Approximate values from a learned model

| Crystal | Space group | Method | N(EF) [per eV per atom] |
|---|---|---|---|
| Mg14Ga8FeAg14 | P4/mnc, No. 128 | ML-r²SCAN | 0.298 |
| PdCu7Pt4 | P-1, No. 2 | ML-r²SCAN | 0.434 |
| ErAgSb | P6_3/mmc, No. 194 | ML-r²SCAN | 0.113 |
| SrCaZnGe3 | Fmmm | ML-r²SCAN | 0.362 |
| TbNiPd2 | Cmcm | ML-r²SCAN | 0.536 |
| Y5Zn4In | P4/mmm, No. 123 | ML-r²SCAN | 0.79 |
| Zr2Ta3Rh | P6_3/mmc, No. 194 | ML-r²SCAN | 0.579 |
| TiNb2C3 | I4/mmm | ML-r²SCAN | 0.316 |